# Values estimated by a neural network for known or invented materials

When SrCuO₃ (#1) is calculated with ML-r2SCAN+U, the maximum ωLO(Γ) is 800 cm^-1.

We ran ML-DFT (r2SCAN) on MnCo₇O₈ (#156) and found that its maximum ωLO(Γ) is 602 cm^-1.

We ran ML-r2SCAN+rVV10 on VFeAg₂PbS₆ (#2) and found that its maximum ωLO(Γ) is 457 cm^-1.

When YSbF8 (P21/m) is calculated with ML-DFT (r2SCAN), the maximum ωLO(Γ) is 716 cm^-1.